Estimated by a model fitted to DFT

With surrogate r2SCAN+rVV10, we obtain for cubic YB₆(110) grown on tetragonal Gd₂BiO₂(103) a work of separation of 1.97 J m-2.
Calculations on hexagonal ZrTe(101̄1) grown on orthorhombic Ge₂ON₂(110) with surrogate r2SCAN+rVV10 (remark: this method failed a lab check: work of separation) yield a work of separation of 2.69 J m-2.
With surrogate r2SCAN+rVV10, we obtain for tetragonal Mo₅Si₃(110) grown on monoclinic Ta₂Se₃(101̄) a work of separation of 1.41 J m-2.
With surrogate r2SCAN+rVV10, we obtain for orthorhombic BaCu₂S₂(100) grown on cubic CaSe(100) a work of separation of 0.99 J m-2.
With surrogate r2SCAN+rVV10, we obtain for trigonal Sc₂C(0001) grown on orthorhombic Ni₂Si(001) a work of separation of 3.68 J m-2.
With surrogate r2SCAN+rVV10, we obtain for P4/mmm TiAl(001) on P-4m2 AlInP2(001) [zincblende (100)] (remark: this method failed a lab check: work of separation) a work of separation of 3.14 J m-2.
Calculations on trigonal ZrTe₂(0001) grown on cubic CdF₂(110) with surrogate r2SCAN+rVV10 (remark: this method failed a lab check: work of separation) yield a work of separation of 0.33 J m-2.
With surrogate r2SCAN+rVV10, we obtain for tetragonal Mo₅Si₃(110) grown on orthorhombic Ba₂ZnSb₂(010) (remark: this method failed a lab check: work of separation) a work of separation of 1.33 J m-2.
Calculations on hexagonal Ti₂GaN(0001) grown on hexagonal Tc(101̄1) with surrogate r2SCAN+rVV10 yield a work of separation of 5.88 J m-2.
With surrogate r2SCAN+rVV10, we obtain for orthorhombic ZrGe(010) grown on hexagonal C(0001) a work of separation of 0.7 J m-2.
With surrogate r2SCAN+rVV10, we obtain for P63/mcm Zr5Al3C(0001) on P6/mmm YSi2(11-20) a work of separation of 3.05 J m-2.
Calculations on I4/mmm Pt2Si(112) on Cmcm YGe3(010) with surrogate r2SCAN+rVV10 yield a work of separation of 3.01 J m-2.
With surrogate r2SCAN+rVV10, we obtain for hexagonal Ru(0001) grown on cubic V₃Sn(100) a work of separation of 4.63 J m-2.
With surrogate r2SCAN+rVV10, we obtain for P63/mmc Nb2AlC(0001) on P63/mmc Zn(10-10) a work of separation of 3.57 J m-2.
Calculations on a film of RuAl(110) on corundum-structured Al₂O₃(0001) with surrogate r2SCAN+rVV10 (remark: this method failed a lab check: a work of adhesion's change between two substrates) yield a work of separation of 1.39 J m-2.
With surrogate r2SCAN+rVV10, we obtain for Fm-3m TaC(100) on Pm-3n Nb3Au(110) a work of separation of 3.54 J m-2.
With surrogate r2SCAN+rVV10, we obtain for rhombohedral Bi(011̄5) grown on hexagonal C(0001) a work of separation of 0.28 J m-2.
With surrogate r2SCAN+rVV10, we obtain for I4/mmm MoSi2(001) on I4/mmm In(001) a work of separation of 1.65 J m-2.
With surrogate r2SCAN+rVV10, we obtain for P63/mmc Mg(10-10) on P63/mcm Ti5Si3(10-10) a work of separation of 2.25 J m-2.
With surrogate r2SCAN+rVV10, we obtain for Pnma Pt2Ge3(001) on Im-3m W(110) a work of separation of 3.71 J m-2.
Calculations on rhombohedral B₆P(101̄1) grown on trigonal CuScS₂(112̄0) with surrogate r2SCAN+rVV10 yield a work of separation of 1.99 J m-2.
Calculations on tetragonal Ti₅Se₄(110) grown on cubic Pt(100) with surrogate r2SCAN+rVV10 yield a work of separation of 2.78 J m-2.
Calculations on hexagonal LiPd(101̄0) grown on cubic MgRh₂O₄(100) with surrogate r2SCAN+rVV10 (remark: this method failed a lab check: work of separation) yield a work of separation of 2.96 J m-2.
Calculations on cubic NdMg₂(111) grown on cubic LuRh₂(111) with surrogate r2SCAN+rVV10 yield a work of separation of 3.46 J m-2.